# ML estimates for real and hypothetical materials

Calculations on tetragonal GeO₈ReTeTi₃ [P4₂nm] with ML-r2SCAN+U yield a heat capacity per unit mass at constant volume and 298 K of 0.409 J/(g K).
Calculations on orthorhombic GeRb₂S₂ [Immm] with ML-r2SCAN+rVV10 yield a heat capacity per unit mass at constant volume and 298 K of 0.386 J/(g K).
With ML-r2SCAN, we obtain for triclinic Hf₇O₁₆Si [P1] a heat capacity per unit mass at constant volume and 298 K of 0.290 J/(g K).
With ML-r2SCAN+U, we obtain for MgMn2Fe2O5 [Pna21] a heat capacity per unit mass at constant volume and 298 K of 0.625 J/(g K).
With ML-r2SCAN+rVV10, we obtain for monoclinic Se₄TeTi [P2/m] a heat capacity per unit mass at constant volume and 298 K of 0.293 J/(g K).
Calculations on triclinic BeMg₅O₆ [P1] with ML-r2SCAN yield a heat capacity per unit mass at constant volume and 298 K of 0.944 J/(g K).
With ML-r2SCAN+rVV10, we obtain for orthorhombic Be₃HgS₄ [Pmn2₁] a heat capacity per unit mass at constant volume and 298 K of 0.441 J/(g K).
Calculations on AgReY4Se8 [F-43m] with ML-r2SCAN yield a heat capacity per unit mass at constant volume and 298 K of 0.263 J/(g K).
With ML-r2SCAN, we obtain for rhombohedral F₆MgRh [R3̄] a heat capacity per unit mass at constant volume and 298 K of 0.674 J/(g K).
Calculations on monoclinic FrO₈V₃ [P2₁/m] with ML-r2SCAN yield a heat capacity per unit mass at constant volume and 298 K of 0.435 J/(g K).
With ML-r2SCAN, we obtain for orthorhombic Al₆Ca₂O₁₁ [Pnnm] a heat capacity per unit mass at constant volume and 298 K of 0.760 J/(g K).
Calculations on trigonal CsKRbSb [P3̄m1] with ML-r2SCAN+rVV10 yield a heat capacity per unit mass at constant volume and 298 K of 0.261 J/(g K).
Calculations on tetragonal AlAsLa₂O₆ [I4/mmm] with ML-r2SCAN+U yield a heat capacity per unit mass at constant volume and 298 K of 0.419 J/(g K).
With ML-r2SCAN, we obtain for tetragonal Cu₃O₂Pd [P4₂/mnm] a heat capacity per unit mass at constant volume and 298 K of 0.385 J/(g K).
With ML-r2SCAN+rVV10, we obtain for monoclinic Se₃Ta [P2₁/m] a heat capacity per unit mass at constant volume and 298 K of 0.226 J/(g K).
Calculations on tetragonal AuO₃P [I4̄] with ML-r2SCAN yield a heat capacity per unit mass at constant volume and 298 K of 0.308 J/(g K).